Estimated by a model fitted to DFT

When the Cu(111)/YOF(0001) interface is calculated with estimated r²SCAN+rVV10 (remark: this method failed a lab check: a work of adhesion's change between two substrates), the interface separation energy is 0.45 J/m².